Approximate values from a learned model (not first-principles results)

With ML-HSE06, on the structure from r²SCAN, we obtain for NaTaO3 (C2/m) a high-frequency dielectric constant (HSE06) of 3.28.

Calculations on Na2LiAg3Te2S (P4mm, No. 99) with ML-hybrid DFT (HSE06) yield a high-frequency dielectric constant ε_∞ of 6.60.

Calculations on Ca3CoGaO6 (C2/c, No. 15) with ML-hybrid DFT (HSE06) yield a high-frequency dielectric constant ε_∞ of 4.01.

Calculations on La3YS6 (R-3) with ML-hybrid DFT (HSE06) yield a high-frequency dielectric constant ε_∞ of 5.00.

With ML-r²SCAN and r²SCAN+rVV10, we obtain for C14H10N2Se (C2/c, No. 15) a high-frequency dielectric constant ε_∞ of 3.40.

With ML-DFT (r2SCAN), we obtain for Ba2HfSnO6 (Fm-3m) a high-frequency dielectric constant ε_∞ (r2SCAN) of 4.17.

With ML-hybrid DFT (HSE06), we obtain for Ni8Hg4OF23 (Cm) a high-frequency dielectric constant ε_∞ of 2.80.

Calculations on ordered CdSe0.5S0.5 (P3m1, No. 156) with ML-DFT (r2SCAN) yield a high-frequency dielectric constant ε_∞ (r2SCAN) of 5.92.

Calculations on FeGa2Se3S (P1, No. 1) with ML-HSE06, on the structure from r²SCANh yield a high-frequency dielectric constant (HSE06) of 6.12.

With ML-hybrid DFT (HSE06), we obtain for La5InSe8 (I-4, No. 82) a high-frequency dielectric constant ε_∞ of 8.9.

Calculations on Li6SN4 (P42/nmc, No. 137) with ML-hybrid DFT (HSE06) yield a high-frequency dielectric constant ε_∞ of 3.79.

Calculations on ordered Mg0.25Hg0.25Zn0.5S (I-42m, No. 121) with ML-hybrid DFT (HSE06) yield a high-frequency dielectric constant ε_∞ of 5.22.

Calculations on Y2MnMoO6 (P21/c) with ML-r²SCAN+U and HSE06 yield a high-frequency dielectric constant ε_∞ of 4.90.

Calculations on LiBe2AlTe4 (I-42m, No. 121) with ML-DFT (r2SCAN) yield a high-frequency dielectric constant ε_∞ (r2SCAN) of 6.39.

Calculations on Ca4Pb2SeO7 (Amm2) with ML-DFT (r2SCAN) yield a high-frequency dielectric constant ε_∞ (r2SCAN) of 5.07.

Calculations on BaBi2Al2O7 (R32) with ML-hybrid DFT (HSE06) yield a high-frequency dielectric constant ε_∞ of 3.23.

Calculations on Ba5Hf4Hg2Se4S11 (P1, No. 1) with ML-DFT (r2SCAN) yield a high-frequency dielectric constant ε_∞ (r2SCAN) of 7.06.

With ML-DFT (r2SCAN), we obtain for Li3MgBe3Sb5 (Cm, No. 8) a high-frequency dielectric constant ε_∞ (r2SCAN) of 13.8.

Calculations on Pb3Sr3V2TeO14 (P321, No. 150) with ML-DFT (r2SCAN) yield a high-frequency dielectric constant ε_∞ of 3.93.

With ML-DFT (r2SCAN), we obtain for HgCd4Ga2Se8 (P2, No. 3) a high-frequency dielectric constant ε_∞ (r2SCAN) of 6.96.

Calculations on La2ReO5 (I4/m, No. 87) with ML-DFT (r2SCAN) yield a high-frequency dielectric constant ε_∞ of 5.20.

With ML-DFT (r2SCAN), we obtain for Mn2Sc2S5 (C2221) a high-frequency dielectric constant ε_∞ (r2SCAN) of 7.92.

Calculations on KCu2LaB2Se6 (P-3, No. 147) with ML-hybrid DFT (HSE06) yield a high-frequency dielectric constant ε_∞ of 4.95.

With ML-DFT (r2SCAN), we obtain for Be3Cd3Hg2S8 (I-42d, No. 122) a high-frequency dielectric constant ε_∞ (r2SCAN) of 5.97.

Calculations on BiCuCl4 (I41/a, No. 88) with ML-DFT (r2SCAN) yield a high-frequency dielectric constant ε_∞ (r2SCAN) of 5.18.

With ML-hybrid DFT (HSE06), we obtain for Be2Al2S5 (P21/m, No. 11) a high-frequency dielectric constant ε_∞ of 4.93.

Calculations on ScSeS (P-1, No. 2) with ML-hybrid DFT (HSE06) yield a high-frequency dielectric constant ε_∞ of 8.3.

With ML-hybrid DFT (HSE06), we obtain for SrEr2MgTi2O9 (Imm2) a high-frequency dielectric constant ε_∞ of 4.38.

With ML-hybrid DFT (HSE06), we obtain for Rb2BaThSe4 (P2/m) a high-frequency dielectric constant ε_∞ of 4.49.

Calculations on Rb2Sc(HTaO3)2Cl (P-3m1, No. 164) with ML-DFT (r2SCAN) yield a high-frequency dielectric constant ε_∞ of 3.28.

Calculations on titanium tetrafluoride (P42/m, No. 84) with ML-DFT (r2SCAN) yield a high-frequency dielectric constant ε_∞ of 2.62.

Calculations on Li3MgTaO5 (P-1, No. 2) with ML-hybrid DFT (HSE06) yield a high-frequency dielectric constant ε_∞ of 3.41.